Surrogate-model predictions

- cubic ZrC(100)/cubic YMg(100) interface: ML-predicted r2SCAN+rVV10 work of separation 2.17 J/m²
- hexagonal Zr(101̄0)/orthorhombic PtGe₂(010) interface: ML-predicted r2SCAN+rVV10 work of separation 3.35 J/m²
- rutile IrO₂(100)/cubic HfO₂(110) interface: ML-predicted r2SCAN+rVV10 (remark: this method failed a lab check: work of separation) work of separation 2.2 J/m²
- tetragonal Zr₃GeO₈(101)/cubic Mg₂Ge(110) interface: ML-predicted r2SCAN+rVV10 work of separation 1.83 J/m²
- F-43m NiMnSb(110) on P4/nmm PaAs2(001): ML-predicted r2SCAN+rVV10 work of separation 1.76 J/m²
- K(110) coating on C-terminated antiperovskite-structured Ti₃AlC(001): ML-predicted r2SCAN+rVV10 (remark: this method has passed no lab check, and failed one on pairs that react) work of separation 0.72 J/m²
- B2 HoMg(100)/hexagonal Ru(0001) interface: ML-predicted r2SCAN+rVV10 work of separation 3.62 J/m²
- cubic Cu₃NbSe₄(100)/cubic Ge(100) interface: ML-predicted r2SCAN+rVV10 work of separation 0.79 J/m²
- fcc Ni(100)/orthorhombic FeAl₆(001) interface: ML-predicted r2SCAN+rVV10 work of separation 4.43 J/m²
- P-4m2 CdZnTe2(001) [zincblende (100)] on Fm-3m CaTe(100): ML-predicted r2SCAN+rVV10 work of separation 0.61 J/m²
- cubic V₃Ge(110)/cubic CaS(100) interface: ML-predicted r2SCAN+rVV10 (remark: this method failed a lab check: work of separation) work of separation 1.71 J/m²
- Ce(001) on HfN(110) (rock salt structure): ML-predicted r2SCAN+rVV10 (remark: this method has passed no lab check, and failed one on pairs that react) work of separation 3.13 J/m²
- tetragonal Ta₂Se(001)/chalcopyrite CuAlTe₂(110) interface: ML-predicted r2SCAN+rVV10 (remark: this method failed a lab check: work of separation) work of separation 0.28 J/m²
- NiAl(110) coating on X2 oxyorthosilicate-structured Y₂SiO₅(1̄11): ML-predicted r2SCAN+rVV10 (remark: this method failed a lab check: a work of adhesion's change between two substrates) work of separation 1.32 J/m²
- fcc Th(100)/layered antiperovskite Na₄OI₂(001) interface: ML-predicted r2SCAN+rVV10 (remark: this method failed a lab check: work of separation) work of separation 0.29 J/m²
- P6/mmm BaAg5(11-21) on I4/mmm NbPd3(112): ML-predicted r2SCAN+rVV10 work of separation 2.49 J/m²
- orthorhombic Pd₃Te₂(110)/tetragonal NaMgAs(101) interface: ML-predicted r2SCAN+rVV10 (remark: this method failed a lab check: work of separation) work of separation 0.99 J/m²
- hexagonal HfB₂(101̄1)/bcc Nb(110) interface: ML-predicted r2SCAN+rVV10 work of separation 4.2 J/m²
- hexagonal NbN(101̄2)/tetragonal Sr₄P₂O(001) interface: ML-predicted r2SCAN+rVV10 (remark: this method failed a lab check: work of separation) work of separation 1.96 J/m²
- hexagonal ZrB₂(101̄1)/L10 NbIr(101) interface: ML-predicted r2SCAN+rVV10 work of separation 4.42 J/m²
- monoclinic Pt₅Se₄(001)/orthorhombic Pd₂B(010) interface: ML-predicted r2SCAN+rVV10 work of separation 1.85 J/m²
- orthorhombic Ta₅B₆(010)/cubic MgTe₂(100) interface: ML-predicted r2SCAN+rVV10 (remark: this method failed a lab check: work of separation) work of separation 1.34 J/m²
- P63/mmc Zr2InN(10-10) on Im-3m Ta(110): ML-predicted r2SCAN+rVV10 work of separation 2.13 J/m²
- Pm-3m HoMg(100) on I41/a SrMoO4(001): ML-predicted r2SCAN+rVV10 (remark: this method failed a lab check: work of separation) work of separation 2.6 J/m²
- P6/mmm AlB2(10-11) on I-4 Zr3Te(101): ML-predicted r2SCAN+rVV10 work of separation 2.54 J/m²
- Ga(010) coating on B-terminated rhenium diboride-structured ReB₂(0001): ML-predicted r2SCAN+rVV10 (remark: this method has passed no lab check, and failed one on pairs that react) work of separation 1.67 J/m²
- cubic LuMg(110)/orthorhombic ZrPtGe(101) interface: ML-predicted r2SCAN+rVV10 work of separation 3.12 J/m²
- cubic LaTe(100)/MAX-phase Ti₂AlN(101̄0) interface: ML-predicted r2SCAN+rVV10 work of separation 0.99 J/m²
- Au(001) coating on ζ-Fe2N-structured Mo₂C(110): ML-predicted r2SCAN+rVV10 (remark: this method has passed no lab check, and failed one on pairs that react) work of separation 3.32 J/m²
- orthorhombic CrB(010)/tetragonal Sn(110) interface: ML-predicted r2SCAN+rVV10 work of separation 3.13 J/m²
- P-3m1 PtTe2(0001) on P4/mmm MnPt(110): ML-predicted r2SCAN+rVV10 work of separation 1.69 J/m²
- orthorhombic Pt₂Ge₃(001)/cubic Ca(111) interface: ML-predicted r2SCAN+rVV10 work of separation 2.4 J/m²